Machine-learning estimates for possibly hypothetical materials.

We ran ML-HSE06 on Ba2MgH6 (P-3m1) and found that its birefringence is 0.031.